{"compound": "triclinic LiFe16Ta5C14O9", "space_group": "P1", "method": "ML-r2SCAN", "bulk modulus [GPa]": 137}
{"compound": "PdCoO2(01−12) (delafossite structure) covered by Mo(110)", "method": "ML-r2SCAN+rVV10", "remark": "this method failed a lab check", "work of separation [J/m²]": 3.50}
{"compound": "tetragonal thorium oxide telluride", "space_group": "P4/nmm", "system": "V_{Te} defect", "method": "ML-HSE06", "remark": "further charges may be stable", "transition level above valence band (+1/0) [eV]": 1.07}
{"compound": "Si59Ni29H12 glass (2.334 g/cc)", "method": "ML-r2SCAN", "remark": "a learned potential made the glass", "static dielectric constant": 16.6}